Estimated by a model fitted to DFT

1. 4H-silicon carbide, molybdenum–vacancy pair moving on the silicon sublattice, singly positive: ML-predicted HSE06 migration barrier 6.02 eV